Estimates, from a fitted model

# ML-estimated mean atomic volume [Å³]; ML-estimated polycrystalline bulk modulus [GPa]; ML-estimated thermal conductivity k [W/(m K)]
hexagonal Y3FeGaSe7 (P63, no. 173) | 23.3 58 1.06
Eu0.6Yb0.4RhO3 | 11.60 189 4.47
LiAl6Pd13 | 14.15 164 44.1
orthorhombic ErGe5Pt3 (Pnma, no. 62) | 17.76 143 8.7
Rb2CdSi3S8 | 25.5 23.0 0.86
CeErGe | 26.9 59 2.50
orthorhombic RbH5C5 (Pnma, no. 62) | 11.88 10.1 1.98
K3V2AsO11 | 16.18 30.2 1.42
SrMoLi2O5 | 12.34 69 2.04
Rb2Na2Y4Ta2O13 | 14.99 93 1.70
NaIn2CuSe4 | 26.7 38.9 1.67
Ti2OsCl2 | 18.57 61 4.04
K3NaMgCl6 (R-3c) | 26.0 21.4 1.04
Li2BaV4O12 | 13.66 42.6 1.83
HfNBr0.35Cl0.35 | 17.33 69 4.87
LaH3S2O9 | 11.65 49.0 2.20
C5Cl4H9MnO2 | 13.12 12.9 1.68
EuCd4H18RuClO16 | 10.06 48.8 1.57
H3LiO6Os2 | 9.05 97 3.84
CrI2O8 | 14.94 28.1 1.27
NaV2H5CO6 | 9.79 50.1 2.56
GeBr2O6F2 | 15.10 21.9 1.77
Ho3Mn2C6 | 12.69 150 5.2
GeRuF | 13.86 140 6.4